ML-r2SCAN gives Ti2TaP2 (space group P4/mbm) a speed of longitudinal sound waves of 6.4 km s⁻¹.

ML-r2SCAN+U gives trigonal BaNiRuO6 (space group P312, #149) a speed of longitudinal sound waves of 5.4 km s⁻¹.

ML-r2SCAN+U gives monoclinic CaGa(PO4)2 (space group C2/m, #12) a speed of longitudinal sound waves of 6.3 km s⁻¹.

ML-r2SCAN gives trigonal Ca3Pt2Cu2As4 (space group P-3m1, #164) a speed of longitudinal sound waves of 4.3 km s⁻¹.

ML-r2SCAN+rVV10 gives monoclinic Na2Sb4Se7 (space group C2/c, #15) a speed of longitudinal sound waves of 2.8 km s⁻¹.

ML-r2SCAN predicts that tetragonal Pt3Ir2In (space group P4/mmm, #123) has a speed of longitudinal sound waves of 4.3 km s⁻¹.

ML-r2SCAN gives orthorhombic Sc3InAl (space group Cmcm, #63) a speed of longitudinal sound waves of 5.4 km s⁻¹.

ML-r2SCAN gives Ta4GaSn (space group P-6m2) a speed of longitudinal sound waves of 4.6 km s⁻¹.

ML-r2SCAN gives hexagonal ScZrPt4Mn2 (space group P-6m2, #187) a speed of longitudinal sound waves of 4.4 km s⁻¹.

ML-r2SCAN predicts that hexagonal Sr2IrMg3 (space group P6_3/mmc, #194) has a speed of longitudinal sound waves of 3.7 km s⁻¹.

ML-r2SCAN+rVV10 predicts that FrK2TaTe4 (space group I-42m) has a speed of longitudinal sound waves of 2.2 km s⁻¹.

ML-r2SCAN gives hexagonal Hf3PdRhCuAl3 (space group P-6, #174) a speed of longitudinal sound waves of 5.1 km s⁻¹.

ML-r2SCAN predicts that tetragonal Y2InFe2 (space group P4/mbm, #127) has a speed of longitudinal sound waves of 4.4 km s⁻¹.

ML-r2SCAN gives hexagonal Ti4SbSn (space group P-6m2, #187) a speed of longitudinal sound waves of 5.3 km s⁻¹.

ML-r2SCAN predicts that Co2Al3Sn (space group R-3m) has a speed of longitudinal sound waves of 6.0 km s⁻¹.

ML-r2SCAN predicts that monoclinic Ag5Te2F (space group Cm, #8) has a speed of longitudinal sound waves of 2.9 km s⁻¹.

ML-r2SCAN gives Cu2HfO4 (space group I41/amd) a speed of longitudinal sound waves of 5.0 km s⁻¹.

ML-r2SCAN predicts that monoclinic Hf4Rh5Ir (space group C2/m, #12) has a speed of longitudinal sound waves of 4.7 km s⁻¹.

ML-r2SCAN predicts that tetragonal Sc3RhGe2 (space group P4/mmm, #123) has a speed of longitudinal sound waves of 5.1 km s⁻¹.

ML-r2SCAN gives hexagonal Mn4GaC2Sb (space group P6_3mc, #186) a speed of longitudinal sound waves of 5.5 km s⁻¹.

ML-r2SCAN gives tetragonal NiZnGe (space group P4/nmm, #129) a speed of longitudinal sound waves of 4.8 km s⁻¹.

ML-r2SCAN+rVV10 gives tetragonal La3Sn8Sb3P9 (space group I-4m2, #119) a speed of longitudinal sound waves of 4.3 km s⁻¹.

ML-r2SCAN predicts that monoclinic Na2LiVO4 (space group C2/m, #12) has a speed of longitudinal sound waves of 5.8 km s⁻¹.

ML-r2SCAN predicts that monoclinic V2W5 (space group C2/m, #12) has a speed of longitudinal sound waves of 5.3 km s⁻¹.